Read every value below as a machine-learned estimate of what the stated method would give, not as a calculation or measurement. Some random noise has been added.

With ML-estimated r2SCAN+rVV10, the relaxed work of separation for YB6(111) (calcium hexaboride structure) coated with Bi(0001), with titanium at 1.00 monolayer coverage at the boundary (remark: this method has passed no lab check, and failed one on pairs that react) is 1.8 J/m^2.
In the case of the Sn(100)/Ta2O5(100) (B-type pentoxide structure) boundary decorated with 6.6 silicon atoms per square nanometre (remark: this method failed a lab check: a work of adhesion's change between two substrates), the relaxed work of separation from ML-estimated r2SCAN+rVV10 is 0.70 J/m^2.
The short answer is that the ML-estimated r2SCAN interfacial work of separation (both surfaces relaxed, impurity retained by the one that binds it more strongly) for an interface holding 10.0 hydrogen atoms per square nanometre between Bi(0001) and Mo-terminated SrMoO3(001) (cubic perovskite structure) (remark: not checked against measurements) is about 0.0 J/m^2.
Method: ML-estimated r2SCAN+rVV10; property: work of separation (relaxed, with the impurity staying on whichever surface gives the lower energy); structure: Zn(0001) on Ta2C(01-12) (anti-CdI2 structure) with 1.1e15 chlorine atoms per square centimetre trapped beneath the film (remark: this method has passed no lab check, and failed one on pairs that react); value: 0.4 J/m^2.
In the ML-estimated r2SCAN description of TiN(001) (rock salt structure) coated with Sn(100), with carbon at 0.70 monolayer coverage at the boundary (remark: not checked against measurements), the interfacial work of separation is 0.72 J/m^2.
If ML-estimated r2SCAN is used for a film of Sb(0001) on TiSi2(111) (C54 structure) with 7.1e14 atoms/cm² of silicon at the interface (remark: not checked against measurements), the resulting separation energy per unit area (after relaxation, impurity kept on the side that minimizes the energy) is 0.47 J/m^2.
Within the ML-estimated r2SCAN+rVV10 approximation, the separation energy per unit area (after relaxation, impurity kept on the side that minimizes the energy) for an interface holding magnesium at a coverage of 0.50 ML between Au(001) and NiGe(011) (MnP structure) (remark: this method has passed no lab check, and failed one on pairs that react) takes the value 2.14 J/m^2.
Evaluating the impurity-modified work of separation for Tl(0001) in contact with PtCoO2(11-20) (delafossite structure) across an interface containing 6.9e14 manganese atoms per square centimetre (remark: not checked against measurements) with ML-estimated r2SCAN gives 1.87 J/m^2.
System: Ru(0001) deposited over 11.4 atoms of boron per square nanometre on LiTaO3(10-10) (lithium niobate structure) (remark: this method failed a lab check: a work of adhesion's change between two substrates); functional: ML-estimated r2SCAN+rVV10; work of separation: 2.0 J/m^2.
Next is a film of Ce(001) on TaSi2(10-11) (C40 structure) with fluorine at a dose of 9.0e14 cm^-2 at the interface (remark: this method has passed no lab check, and failed one on pairs that react), where ML-estimated r2SCAN+rVV10 puts the relaxed work of separation (cost per unit area of detaching the film, with the impurity on the more favourable face) at about 2.26 J/m^2.
Here the interfacial work of separation (both surfaces relaxed, impurity retained by the one that binds it more strongly) for the TiN(001)/Mo2C(111) (ζ-Fe2N structure) interface with 4.8 atoms/nm² of hydrogen (remark: not checked against measurements) is given by ML-estimated r2SCAN as 1.7 J/m^2.
The relaxed work of adhesion that ML-estimated r2SCAN assigns to an interface holding sulfur at a dose of 3.0e14 cm^-2 between Sn(100) and Hf-terminated SrHfO3(101) (orthorhombic perovskite structure) (remark: not checked against measurements) is 0.49 J/m^2.
